Surrogate-model predictions

Q: What does ML-estimated r2SCAN+rVV10 give for a film of Co(110) [Fm-3m] on MgGeO3(11-1) [C2/c] (remark: this method failed a lab check: work of separation)?
A: The work of separation is 1.13 J/m².

Task: estimate the ML-estimated r2SCAN+rVV10 result for a film of LiO(0001) [P6_3/mmc] on CuGaSe2(101) [I-42d].
Answer: work of separation 0.6 J/m²

Q: What does ML-estimated r2SCAN+rVV10 give for a film of Mo2B(001) [I4/mcm] on HfMo2(100) [Fd-3m]?
A: The work of separation is 5.66 J/m².

Q: What does ML-estimated r2SCAN+rVV10 give for a film of MgGeAs2(001) [I-42d] on BaCeO3(010) [Pnma]?
A: The work of separation is 1.15 J/m².

Task: estimate the ML-estimated r2SCAN+rVV10 result for a film of Cu(111) [Fm-3m] on NdAlO3(01-12) [R-3c] (remark: this method failed a lab check: work of separation).
Answer: work of separation 1.06 J/m²

Task: estimate the ML-estimated r2SCAN+rVV10 result for P63/mmc Co(10-10) on Cmce Ga(111).
Answer: work of separation 3.23 J/m²

Q: What does ML-estimated r2SCAN+rVV10 give for Pm-3m HoHg(100) on Fm-3m NdSb(100)?
A: The work of separation is 1.75 J/m².

Q: What does ML-estimated r2SCAN+rVV10 give for a film of NbN(10-12) [P-6m2] on ZrB2(10-11) [P6/mmm]?
A: The work of separation is 3.82 J/m².

Task: estimate the ML-estimated r2SCAN+rVV10 result for a film of Co2Si(100) [Pnma] on TaVO5(100) [Pnma] (remark: this method failed a lab check: work of separation).
Answer: work of separation 1.35 J/m²

Task: estimate the ML-estimated r2SCAN+rVV10 result for a film of Nb3Se4(11-20) [P6_3/m] on RhSi(111) [P2_13].
Answer: work of separation 1.4 J/m²

Q: What does ML-estimated r2SCAN+rVV10 give for Fm-3m Au(111) on Fd-3m Si(110) (remark: this method failed a lab check: work of separation)?
A: The work of separation is 2.5 J/m².

Q: What does ML-estimated r2SCAN+rVV10 give for P6/mmm TaB2(10-12) on Fm-3m SnTe(110) (remark: this method failed a lab check: work of separation)?
A: The work of separation is 1.72 J/m².